Approximate values from a learned model for known or invented materials (not simulated directly).

- WTi₇Ta₄Hf₄ [Pm, #6]: ML-r2SCAN ε1 at 633 nm -1.4
- HfAg₃Sb₄ [P4̄3m, #215]: ML-r2SCAN+rVV10 ε1 at 633 nm -0.2
- Ni₆Al₁₂Ta₂₀Ge₇ [Pm3̄m, #221]: ML-r2SCAN ε1 at 633 nm 2.4
- Ag₈Cu₇FeCa₁₆ [C2, #5]: ML-r2SCAN ε1 at 633 nm -10.9